Rough figures, taken from calculations and perturbed at random.

With approximate HSE06 hybrid DFT, the association energy (positive = bound) for Ca_{Hf}[2-] + Y_{Hf}[-] → (Ca_{Hf}–Y_{Hf})[3-] for Hf-site Y next to Hf-site Ca in monoclinic hafnium dioxide (P2_1/c) is -0.63 eV.
Based on approximate HSE06 hybrid DFT, the metastable charge-state transition level (+/0) referenced to the VBM for N-site O next to Al-site Ge in 2H-aluminium nitride is estimated at about 2.69 eV.
Property: CBO (CdS relative to Ag2ZnSnS4); system: P63mc CdS(10-10) on I-42m Ag2ZnSnS4(103); approximate r2SCAN+rVV10 with HSE06 band edges value: 0.0 eV.
The approximate r2SCAN+rVV10 with HSE06 band edges CBO (LaRhO3 relative to GaN) for orthorhombic LaRhO3(100)/cubic GaN(110) is about -0.96 eV.
Entry for Sc-site Zr next to O-site N in cubic scandium(III) oxide (Ia-3): approximate r2SCAN meta-GGA metastable charge-state transition level (0/-) referenced to the VBM = about 4.8 eV.
We report the approximate r2SCAN meta-GGA ΔE_seg (GaP bulk → interface) for the GaP/Si(001) heterojunction with Li incorporated interstitially at the interface (0.84×10¹⁴ per cm²) as about -0.41 eV.
Turning to monolayer MoS2 on Fe(110), the approximate r2SCAN+rVV10 rigid work of separation amounts to about 1.69 J/m^2.
This section concerns an a-Be0.9Ti0.1O0.94N0.1/GaN gate stack (remark: a learned potential made the glass), whose valence band offset (VBO, barrier for holes from GaN into Be0.9Ti0.1O0.94N0.1) in approximate r2SCAN with hybrid band edges is about 1.34 eV.
For orthorhombic CsCuO(110)/monoclinic ZrS3(001), the CBO (CsCuO relative to ZrS3) expected from approximate r2SCAN+rVV10 with HSE06 band edges is about 1.6 eV.
Using approximate r2SCAN meta-GGA, we find that the ΔE_seg (GaAs bulk → interface) for Bi_As at the In0.25Ga0.75As/GaAs(001) interface (0.78×10¹⁴ per cm²) is about 0.07 eV.
In this work, the association energy (positive = bound) for N_{O}[0] + Na_{i}[+] → (N_{O}–Na_{i})[+] for a Na interstitial next to O-site N in low quartz (silicon dioxide) at the approximate HSE06 hybrid DFT level is -0.01 eV.
As for monolayer InSe stacked on monolayer ZrSe2 (remark: this method failed a lab check: barrier for holes), the VBO (ZrSe2 relative to InSe) with approximate r2SCAN+rVV10 with HSE06 band edges comes out at 0.35 eV.
We report the approximate HSE06 hybrid DFT highest transition state energy for dopant hopping for Zn-vacancy-assisted migration of Zn-site Cu in zinc telluride (F-43m, zinc-blende, q = -2, unpaired electrons: 1) (remark: At the lowest form or the saddle a carrier is only weakly bound, and spreads over much of the supercell) as 1.3 eV.
Approximate HSE06+SOC CBO (In0.625Ga0.375As0.625Sb0.375 relative to InAs) for the InAs/In0.625Ga0.375As0.625Sb0.375 heterojunction, coherently strained to (001)-oriented Al0.9375Ga0.0625Sb: about 0.38 eV.
